At the ML-r²SCAN level, the (021) orthorhombic Hf3CdO surface (Cmcm, #63) shows a vacuum work function of 3.84 eV.